Estimates, from a fitted model

Table. ML-estimated enthalpy of formation from the elements [eV/atom].
Na2Sc5Se11 = -1.60
SrNb0.06Ru0.94F6 = -2.85
Zr0.99Fe0.01N0.91 = -1.91
As0.31Sb3.69 = -0.03
MnCo5 = -0.05
Hg3S (P63/mmc) = -0.10
SrMg3Zr4O12 = -3.56
sodium trifluoroberyllate (NaBeF3) = -3.38
TmOF = -4.23
Na6Mg3VCl17 = -1.93
Sr3NiGeMoO9 = -2.53
LuBe3OF7 = -3.76
Rb2NaTbCl6 = -2.44
C0.9N0.1Si = -0.38
HfAl0.5Zn2.5 = -0.35
Sb2ClF15 = -1.85
Ir0.91Hf1.94Tm0.06 = -0.76
Cs2AgGdBr6 (Fm-3m) = -1.85
MnHgF4 = -2.25
TaCrPb2O6 = -2.18
EuZn3B2Mo3O16 = -2.28
Mn4B = -0.21
EuGd3Ho2Ir3O13 = -2.80
Co0.8Ru0.2As2.92 = -0.27